Estimates, from a fitted model

# ML-estimated ε_∞; ML-estimated mean atomic volume [Å³]
CrS3 (P21/c, #14), 9.5 18.0
CuAlF5, 2.04 11.3
GeCl2 (Pnma, #62), 4.47 26
Cd0.88Hg0.12Se, 6.8 28
Sn0.95Hg0.05O2, 3.99 11.9
WO6Cl6, 3.67 21
GaN0.95O0.05 (F-43m, #216), 5.0 11.4
Cu2MgSnO0.1Se3.9, 7.9 24
Gd2NiO4, 4.75 12.4
Ba2P6S11, 5.2 24
NaSmSiO4, 3.06 12.9
In1.9Rh0.1O3, 4.20 12.8
Zn0.91Fe0.09Se, 6.2 23
Al0.64In0.13Ga0.069Rh0.161N (P63mc, #186), 5.5 10.9
Na8PtO6 (R-3, #148), 3.20 13.1
Sc2S3O9, 2.79 15.3
CaMg8As4P2, 7.7 22
RbGaSe2, 4.47 30
Te0.25S0.75, 7.6 26
CeSnTe4, 13.2 33
BeSbTeI3, 7.0 36
Mn7YbSe12 (Cm, #8), 11.7 22
AgEuS2, 8.0 22
Zr4CuH6N8, 6.0 9.5
W0.2Mo0.8O2, 7.2 10.9
ZnSiP1.6Te0.4, 9.4 21
Mg0.93Fe0.07O, 3.09 9.5
AsHoMnO, 8.2 17.2
BiOCl0.12Br0.88, 6.2 21
Ba2Hf3O8, 4.02 14.6
Sn2Sb2Te4Se, 37.3 31
Rb2HfAg2Se4, 4.92 29